Estimates for ideal, clean interfaces

Compound & Theory & Remark & Work of separation W$_{sep}$ [J/m²] \\
\hline
R-3m PtTe (0001)/P-31m CaSb$_{2}$O$_{6}$ (11-20) interface & ML-predicted r²SCAN+rVV10 & this method failed a lab check: work of separation & 0.43 \\
Pm-3m MgPd (100)/Im-3m Mo (111) interface & ML-predicted r²SCAN+rVV10 & - & 3.74 \\
Fm-3m PbTe (100)/R-3m AgScO$_{2}$ (0001) interface & ML-predicted r²SCAN+rVV10 & - & 1.32 \\
P6$_{3}$/mmc InSe (0001)/P4$_{2}$/nmc HfO$_{2}$ (101) interface & ML-predicted r²SCAN+rVV10 & - & 0.29 \\